# Approximate values from a learned model for materials that may not exist

Crystal, Symmetry, Theory, ΔH_f [eV/atom]
B2ScTe6Tl3, "C2/m, No. 12", ML-r²SCAN+rVV10, -0.35
Ba2HfO6Ru, "P-6m2, No. 187", ML-r2SCAN, -2.81
Al9Ba2O20SbSr2, "P21, No. 4", ML-r2SCAN, -3.18
CsFeH2O6P2, "P63mc, No. 186", ML-r²SCAN+U, -1.94